# Learned estimates of DFT results for known or invented materials

Task: estimate the ML-r²SCANh result for Co4Si3GeTe4O24 in No. 113.
Answer: static k value 10.6

Task: estimate the ML-r²SCAN and r²SCAN+rVV10 result for RbAsSe2 in No. 140.
Answer: static k value 8.1